Estimates from a network trained on simulations.

formula	functional	remark	hole barrier height [eV]
cubic vanadium dihydride (111)/rhombohedral bismuth triiodide (01-12) interface	ML-r2SCAN+rVV10 with HSE06 band edges	this method failed a lab check	1.99
orthorhombic platinum silicide (101)/cubic YAG(110) interface	ML-r2SCAN+rVV10 with HSE06 band edges	this method failed a lab check	3.87
tetragonal MnIr(112)/tetragonal zinc tin arsenide (110) interface	ML-r2SCAN+rVV10 with HSE06 band edges	this method failed a lab check	0.54
orthorhombic dimolybdenum carbide (010)/cubic platinum diphosphide (110) interface	ML-r2SCAN+rVV10 with HSE06 band edges	this method failed a lab check	0.68
orthorhombic platinum silicide (100)/cubic silver oxide (100) interface, fit 3	ML-r2SCAN+rVV10 with HSE06 band edges	this method failed a lab check	0.92
tetragonal niobium phosphide (001)/tetragonal zinc fluoride (110) interface	ML-r2SCAN+rVV10 with HSE06 band edges	this method failed a lab check	4.79
Pm-3n V3Sb(111) on I4/mmm K2MgH4(001)	ML-r2SCAN+rVV10 with HSE06 band edges	this method failed a lab check	3.62
fcc silver(111)/orthorhombic Ge2ON2(110) interface	ML-r2SCAN+rVV10 with HSE06 band edges	this method failed a lab check	2.34